Surrogate-model predictions

When silicon-site aluminum neighboring silicon-site sodium (Al_Si–Na_Si) in α-quartz silica (P3221) is calculated with surrogate HSE06, the complex binding energy (Al_Si′ + Na_Si× → (Al_Si-Na_Si)′, positive = bound) is 1.19 eV. When Na on Al's site next to Zn on Al's site in alpha-Al2O3 (R-3c) is calculated with surrogate HSE06, the complex binding energy (Fermi energy at the conduction band edge, positive = bound) is -0.92 eV. When oxygen-site nitrogen neighboring oxygen-site tellurium (N_O–Te_O) in tetragonal zirconium silicate (I41/amd) is calculated with estimated HSE06 (remark: shallow levels aren't counted), the transition level ε(+4/+3) measured down from the CBM is 5.91 eV. We ran ML-estimated HSE06 on gallium-site copper neighboring nitrogen-site oxygen (Cu_Ga–O_N) in alpha-gallium nitride (remark: shallow levels aren't counted) and found that its acceptor ionization energy (0/-1) is 1.2 eV. We ran ML-HSE06 on gallium-site indium neighboring gallium-site sodium (In_Ga–Na_Ga) in ZB gallium arsenide (remark: shallow levels aren't counted) and found that its transition level ε(-1/-2) measured from the VBM is 0.35 eV. We ran ML-HSE06 on oxygen on a lattice site neighboring sulfur on a lattice site (O_Si–S_Si) in diamond cubic silicon (Fd-3m) (remark: shallow levels aren't counted) and found that its transition level ε(+1/0) measured from the VBM is 0.8 eV. When hafnium-site molybdenum neighboring hafnium-site zirconium (Mo_Hf–Zr_Hf) in polar orthorhombic hafnium oxide (Pca21) is calculated with estimated HSE06, the complex binding energy (Mo_Hf′ + Zr_Hf× → (Mo_Hf-Zr_Hf)′, positive = bound) is 0.02 eV. We ran surrogate HSE06 on boron-site tungsten neighboring beryllium at an interstitial site (W_B–Be_i) in h-boron nitride (P63/mmc) and found that its complex binding energy (W_B•• + Be_i•• → (W_B-Be_i)••••, positive = bound) is -2.1 eV. When silicon-site gallium neighboring silicon-site hafnium (Ga_Si–Hf_Si) in β-silicon nitride (P63/m) is calculated with surrogate HSE06, the complex binding energy (Ga_Si× + Hf_Si× → (Ga_Si-Hf_Si)×, positive = bound) is 0.08 eV. When Nb on Zr's site next to interstitial Na in monoclinic ZrO2 (P21/c) is calculated with ML-predicted HSE06 (remark: shallow levels aren't counted), the transition level ε(+2/+1) measured from the VBM is 3.57 eV. We ran ML-estimated HSE06 on tin-site carbon neighboring tin-site calcium (C_Sn–Ca_Sn) in rutile tin dioxide (remark: shallow levels aren't counted) and found that its transition level ε(+2/+1) measured from the VBM is 0.17 eV. When Al on Ti's site next to Ge on Sr's site in tetragonal SrTiO3 (I4/mcm) is calculated with ML-predicted HSE06, the complex binding energy (neutral pair from neutral constituents, positive = bound) is 1.82 eV. We ran ML-HSE06 on chromium on a lattice site neighboring sulfur on a lattice site (Cr_C–S_C) in cubic diamond (carbon) (remark: shallow levels aren't counted) and found that its acceptor ionization energy (0/-1) is 4.38 eV. We ran ML-estimated HSE06 on oxygen-site sulfur neighboring zinc-site titanium (S_O–Ti_Zn) in monoclinic IGZO (P2/m) (alloy with ordered site occupancy) and found that its complex binding energy (S_O•••• + Ti_Zn•• → (S_O-Ti_Zn)••••••, positive = bound) is -2.05 eV. When Se migration by the interstitial mechanism in AlN (P63mc) (wurtzite, charge 0) is calculated with ML-r2SCAN, the migration barrier is 1.3 eV. When Pd migration by the interstitial mechanism in TiO2 (P42/mnm) (rutile, charge 0) is calculated with ML-predicted r2SCAN, the migration barrier is 0.71 eV. We ran estimated HSE06 on Ag on Ga's site next to P on Ga's site in zinc-blende GaSb (F-43m) and found that its complex binding energy (Ag_Ga′′ + P_Ga•• → (Ag_Ga-P_Ga)×, positive = bound) is 0.96 eV. When indium-site tin neighboring chlorine at an interstitial site (Sn_In–Cl_i) in bixbyite indium oxide is calculated with ML-HSE06, the complex binding energy (Sn_In• + Cl_i• → (Sn_In-Cl_i)••, positive = bound) is -0.45 eV. When silicon-site boron neighboring germanium-site platinum (B_Si–Pt_Ge) in zinc-blende Si0.5Ge0.5 (alloy with ordered site occupancy) is calculated with surrogate HSE06 (remark: shallow levels aren't counted), the transition level ε(0/-1) measured down from the CBM is 0.67 eV. We ran ML-predicted HSE06 on zinc-site yttrium neighboring nitrogen at an interstitial site (Y_Zn–N_i) in cubic zinc sulfide and found that its complex binding energy (Fermi energy at the valence band edge, positive = bound) is -0.28 eV. When F on O's site next to Si on Zr's site in HfZrO4 (Pc) (an ordered alloy) is calculated with ML-HSE06, the complex binding energy (F_O• + Si_Zr′′ → (F_O-Si_Zr)′, positive = bound) is 0.7 eV. When carbon-site aluminum neighboring silicon-site phosphorus (Al_C–P_Si) in 3C-silicon carbide is calculated with ML-estimated HSE06, the complex binding energy (neutral pair from neutral constituents, positive = bound) is 2.29 eV. When F on O's site next to Se on O's site in wurtzite ZnO (P63mc) is calculated with ML-HSE06, the complex binding energy (F_O• + Se_O× → (F_O-Se_O)•, positive = bound) is 0.08 eV. We ran ML-predicted HSE06 on N on O's site next to Ti on Sn's site in α-SnO (P4/nmm) and found that its complex binding energy (Fermi energy at the conduction band edge, positive = bound) is -0.02 eV. We ran estimated HSE06 on yttrium-site cadmium neighboring oxygen-site fluorine (Cd_Y–F_O) in bixbyite yttrium oxide (remark: shallow levels aren't counted) and found that its transition level ε(+1/0) measured from the VBM is 0.73 eV. When germanium-site beryllium neighboring germanium-site magnesium (Be_Ge–Mg_Ge) in quartz-type germanium dioxide is calculated with ML-predicted HSE06 (remark: shallow levels aren't counted), the transition level ε(-1/-2) measured down from the CBM is 2.13 eV. We ran ML-predicted HSE06 on interstitial nitrogen diffusion in cubic indium phosphide (F-43m) (zinc-blende, charge state +2) and found that its migration barrier is 1.73 eV. When lanthanum-site tin neighboring carbon at an interstitial site (Sn_La–C_i) in hexagonal lanthanum oxide is calculated with ML-HSE06, the complex binding energy (Sn_La• + C_i× → (Sn_La-C_i)•, positive = bound) is 1.25 eV. We ran ML-estimated HSE06 on interstitial platinum diffusion in cubic calcium fluoride (Fm-3m) (fluorite-type, charge state +2) and found that its migration barrier is 2.2 eV. We ran ML-predicted HSE06 on copper-site carbon neighboring copper-site rhenium (C_Cu–Re_Cu) in cuprite (cuprous oxide) (remark: shallow levels aren't counted) and found that its transition level ε(+1/0) measured from the VBM is 1.62 eV. We ran surrogate HSE06 on gallium-site rhenium neighboring gallium-site titanium (Re_Ga–Ti_Ga) in beta-gallium oxide and found that its complex binding energy (Re_Ga× + Ti_Ga× → (Re_Ga-Ti_Ga)×, positive = bound) is 0.05 eV. We ran ML-HSE06 on interstitial scandium diffusion in orthorhombic disilicon dinitride oxide (Cmc21) (orthorhombic, charge state +1) and found that its migration barrier is 0.8 eV.